Estimates from a network trained on simulations for possibly hypothetical materials (not simulated directly):

With ML-r2SCAN+rVV10 with HSE06 band edges, we obtain for P4/mmm MnPd(101)/F4̄3m GaP(100) (remark: this method failed a lab check) an n-type Schottky barrier of 1.52 eV. With ML-r2SCAN+D3, we obtain for S-Sb-Ge glass (28 at.% Sb and 26 at.% Ge, balance S) (remark: a learned potential made the glass) a predicted band gap excluding tail states of 1.44 eV.